{"compound": "YSc2Co12Ga3", "space_group": "P6/mmm, No. 191", "method": "ML-r2SCAN", "reflectance (550 nm) [%]": 58.5}
{"compound": "La2Ag3", "space_group": "Immm, No. 71", "method": "ML-r2SCAN", "reflectance (550 nm) [%]": 58.7}
{"compound": "Co2RuY", "space_group": "F-43m, No. 216", "method": "ML-r2SCAN", "reflectance (550 nm) [%]": 61.0}
{"compound": "SrLaCu2P2", "space_group": "P-3m1, No. 164", "method": "ML-r2SCAN", "reflectance (550 nm) [%]": 43.0}
{"compound": "Sn4BiTeSe2", "space_group": "P2/m, No. 10", "method": "ML-r2SCAN+rVV10", "reflectance (550 nm) [%]": 71.2}
{"compound": "ScCu2Si2", "space_group": "I4/mmm, No. 139", "method": "ML-r2SCAN", "reflectance (550 nm) [%]": 49.8}
{"compound": "ZrNi2SbSn", "space_group": "P4/nmm", "method": "ML-r2SCAN", "reflectance (550 nm) [%]": 50.1}
{"compound": "La2IrGe", "space_group": "R3m", "method": "ML-r2SCAN+rVV10", "reflectance (550 nm) [%]": 43.3}
{"compound": "ScNbSiC", "space_group": "P-6m2", "method": "ML-r2SCAN", "reflectance (550 nm) [%]": 50.0}
{"compound": "CaCu3Mo4O12", "space_group": "Im-3, No. 204", "method": "ML-r2SCAN", "reflectance (550 nm) [%]": 18.6}
{"compound": "CoPt2O6", "space_group": "P-31m, No. 162", "method": "ML-r2SCAN+U", "reflectance (550 nm) [%]": 22.4}
{"compound": "SrCaNb3Al3In6", "space_group": "Amm2, No. 38", "method": "ML-r2SCAN", "reflectance (550 nm) [%]": 50.6}
{"compound": "Y3Si2Se", "space_group": "Immm, No. 71", "method": "ML-r2SCAN", "reflectance (550 nm) [%]": 34.9}
{"compound": "Y2Pd2In", "space_group": "P4/mbm, No. 127", "method": "ML-r2SCAN", "reflectance (550 nm) [%]": 47.3}
{"compound": "TaNbMn4", "space_group": "P-3m1, No. 164", "method": "ML-r2SCAN", "reflectance (550 nm) [%]": 56.4}
{"compound": "LaRh4P", "space_group": "F-43m, No. 216", "method": "ML-r2SCAN", "reflectance (550 nm) [%]": 58.0}